Formula	Symmetry	Method	Valence spin splitting [meV]
rhombohedral Br4 Cl2 Ge1 Rb2 Sr1	R-3, no. 148	ML-r2SCAN with spin–orbit coupling	0.0
rhombohedral Ba3 Na2 O8 Sr1	R-3m, no. 166	ML-r2SCAN with spin–orbit coupling	0.0
tetragonal Co1 Ga3 In4 O14 Zn2	P4/nmm, no. 129	ML-r2SCAN with spin–orbit coupling	0.0
monoclinic As5 Ga3 O18 Rb2	C2/c, no. 15	ML-r2SCAN with spin–orbit coupling	0.0
trigonal Cl1 Cs3 O2	P-3m1, no. 164	ML-r2SCAN with spin–orbit coupling	0.0
tetragonal Cs1 Li1 Se1	P4/nmm, no. 129	ML-r2SCAN with spin–orbit coupling	0.0
Cs2KIBr2	P-62m	ML-r2SCAN with spin–orbit coupling	0.0
double perovskite Ba₂ScSbO₆	-	ML-r2SCAN with spin–orbit coupling	0.0
Bi12PtCl12	P1	ML-r2SCAN with spin–orbit coupling	44.8
orthorhombic As4 Sr3	Fdd2, no. 43	ML-r2SCAN with spin–orbit coupling	0.7
rhombohedral N3 W1 Y1	R3c, no. 161	ML-r2SCAN with spin–orbit coupling	20.4
monoclinic Na2 O3 Pt1	C2/c, no. 15	ML-r2SCAN with spin–orbit coupling	0.0
monoclinic C₁₀H₁₆Zn₂	P2₁/c, no. 14	ML-r2SCAN with spin–orbit coupling	0.0
monoclinic Li3 Pb2 Se6 U1	C2/m, no. 12	ML-r2SCAN with spin–orbit coupling	0.0
tetragonal Ge1 Se4 Sr1 Tl2	I-42m, no. 121	ML-r2SCAN with spin–orbit coupling	0.0
monoclinic O7 Sn2 Ti2 Zn1	C2/c, no. 15	ML-r2SCAN with spin–orbit coupling	0.0